Machine-learning estimates, not calculations

Compound	Symmetry	System	Method	Pairing energy for E_F at midgap (positive = bound) [eV]
zinc-blende SiGe	F-43m	P on Ge's site next to interstitial Cr, an ordered alloy	ML-HSE06	-0.02